Formula	Space group	Case	Functional	Remark	Result
Sn3Tc on amorphous ZrO2 with 4.5 O/nm² between them	-	-	ML-DFT-r2SCAN	a learned potential made the glass	rigid work of separation 2.01 J/m2
RbBeSbTe3	P21/m	-	ML-r²SCAN+rVV10	-	CBM effective mass 0.35 mₑ
ordered ZnSn0.5Si0.5N2 (100) surface	Pmn2_1, No. 31	-	ML-DFT-r2SCAN	-	ionization potential 5.49 eV
Y4SiS2	Cmcm, No. 63	neutral missing S atom (v_S), S-rich conditions	ML-DFT-r2SCAN	-	formation enthalpy 4.93 eV
barium metatantalate (BaTa2O6)	Pnma, No. 62	(001) face	ML-DFT-r2SCAN	-	surface energy per unit area 0.95 J/m2
AlIrGa	Pnma, No. 62	-	ML-DFT-r2SCAN	-	plasma energy 4.99 eV
Zr19C21N26 (112) surface	Immm, No. 71	-	ML-RPBE	-	E_ad of C using RPBE 3.06 eV
Na2Li3AgAs2	Cc	-	ML-r²SCAN+rVV10	-	bulk elastic modulus 36.6 GPa